At the ML-r2SCAN level, MgAu2Ti [P4/mmm] shows a shear modulus of 44.6 GPa. At the ML-r2SCAN level, trigonal Ni12SiB5 [P-3m1, no. 164] shows a shear modulus of 84 GPa.